A fitted model's guesses for known or invented materials (not simulated directly)

With ML-r2SCAN+rVV10, we obtain for BiSI (Pnma) (at 300 K) a frequency below which heat is carried (90%) of 105 cm-1.
Calculations on YbF3 (Fd-3m) (at 300 K) with ML-r2SCAN meta-GGA yield a frequency below which heat is carried (90%) of 177 cm-1.
With ML-r2SCAN+U, we obtain for Pd₂Cu₅Dy₆K₃O₁₆ (P6̄m2, No. 187) (temperature: 300 K) a frequency below which heat is carried (90%) of 188 cm-1.
With ML-r2SCAN+U, we obtain for Sn₂Mn₁₁Sb₁₂O₁₈F₂₆ (C2, No. 5) (temperature: 300 K) a frequency below which heat is carried (90%) of 170 cm-1.
With ML-r2SCAN meta-GGA, we obtain for OsSbS (P2₁/c, No. 14) (temperature: 300 K) a frequency below which heat is carried (90%) of 127 cm-1.
With ML-r2SCAN+U+rVV10, we obtain for RbNaCo2I3Br3 (P-1) (at 300 K) a frequency below which heat is carried (90%) of 82 cm-1.
With ML-r2SCAN+U, we obtain for MnMgP₄O₁₂ (P1̄, No. 2) (temperature: 300 K) a frequency below which heat is carried (90%) of 270 cm-1.
Calculations on SrLaInMnO6 (P-1) (at 300 K) with ML-r2SCAN+U yield a frequency below which heat is carried (90%) of 220 cm-1.
With ML-r2SCAN meta-GGA, we obtain for Al₂CdSe₂S₂ (C2, No. 5) (temperature: 300 K) a frequency below which heat is carried (90%) of 79 cm-1.
With ML-r2SCAN+U, we obtain for WAuF₆ (R3̄, No. 148) (temperature: 300 K) a frequency below which heat is carried (90%) of 151 cm-1.
With ML-r2SCAN+U, we obtain for Ti₃Ca₂O₈ (I4̄3m, No. 217) (temperature: 300 K) a frequency below which heat is carried (90%) of 234 cm-1.
Calculations on CoBr₂O₆ (P2₁, No. 4) (temperature: 300 K) with ML-r2SCAN meta-GGA yield a frequency below which heat is carried (90%) of 133 cm-1.
With ML-r2SCAN meta-GGA, we obtain for Dion–Jacobson layered perovskite Ta₂LaCsO₇ (temperature: 300 K) a frequency below which heat is carried (90%) of 291 cm-1.
With ML-r2SCAN meta-GGA, we obtain for MoTe₂O₆ (P2₁/c, No. 14) (temperature: 300 K) a frequency below which heat is carried (90%) of 178 cm-1.
Calculations on Pb₃CuBa₈O₁₄ (P2₁/c, No. 14) (temperature: 300 K) with ML-r2SCAN meta-GGA yield a frequency below which heat is carried (90%) of 177 cm-1.
With ML-r2SCAN+rVV10, we obtain for Ag₃Ho₂CsTe₅ (P1̄, No. 2) (temperature: 300 K) a frequency below which heat is carried (90%) of 61.3 cm-1.
With ML-r2SCAN meta-GGA, we obtain for Al₂BP₃ (P6₃mc, No. 186) (temperature: 300 K) a frequency below which heat is carried (90%) of 220 cm-1.
With ML-r2SCAN meta-GGA, we obtain for Sn₂GeO₄ (Pbam, No. 55) (temperature: 300 K) a frequency below which heat is carried (90%) of 225 cm-1.
With ML-r2SCAN meta-GGA, we obtain for LaScTeO6 (P-31c) (at 300 K) a frequency below which heat is carried (90%) of 210 cm-1.
With ML-r2SCAN meta-GGA, we obtain for SnGaSrFrH₃ (P3m1, No. 156) (temperature: 300 K) a frequency below which heat is carried (90%) of 85 cm-1.
Calculations on Cd₃MgLu₂Po₄Se₃ (P6₃mc, No. 186) (temperature: 300 K) with ML-r2SCAN+rVV10 yield a frequency below which heat is carried (90%) of 64.6 cm-1.
With ML-r2SCAN meta-GGA, we obtain for PtPuO₄ (Cmmm, No. 65) (temperature: 300 K) a frequency below which heat is carried (90%) of 192 cm-1.
With ML-r2SCAN meta-GGA, we obtain for W₃CoCrMgS₁₀ (P1̄, No. 2) (temperature: 300 K) a frequency below which heat is carried (90%) of 148 cm-1.
Calculations on BaBiO₅As (C2/m, No. 12) (temperature: 300 K) with ML-r2SCAN meta-GGA yield a frequency below which heat is carried (90%) of 209 cm-1.
With ML-r2SCAN+rVV10, we obtain for MgSr₂Sb₂ (Cmc2₁, No. 36) (temperature: 300 K) a frequency below which heat is carried (90%) of 90 cm-1.
Calculations on SnCs₈Sb₄ (Fd3̄m, No. 227) (temperature: 300 K) with ML-r2SCAN+rVV10 yield a frequency below which heat is carried (90%) of 47.4 cm-1.
With ML-r2SCAN meta-GGA, we obtain for Zn₃PbSe₄ (P4̄3m, No. 215) (temperature: 300 K) a frequency below which heat is carried (90%) of 101 cm-1.
With ML-r2SCAN+U, we obtain for CrMnLaSr₃O₈ (Amm2, No. 38) (temperature: 300 K) a frequency below which heat is carried (90%) of 261 cm-1.
With ML-r2SCAN+rVV10, we obtain for BaAg2SiSe4 (I222) (at 300 K) a frequency below which heat is carried (90%) of 89 cm-1.
Calculations on Bi₃AsTe₆ (P2₁/m, No. 11) (temperature: 300 K) with ML-r2SCAN+rVV10 yield a frequency below which heat is carried (90%) of 77 cm-1.
Calculations on digallium pentatelluride (C2/m, No. 12) (temperature: 300 K) with ML-r2SCAN meta-GGA yield a frequency below which heat is carried (90%) of 83 cm-1.
With ML-r2SCAN+U, we obtain for GaFeMoO6 (P42nm) (at 300 K) a frequency below which heat is carried (90%) of 236 cm-1.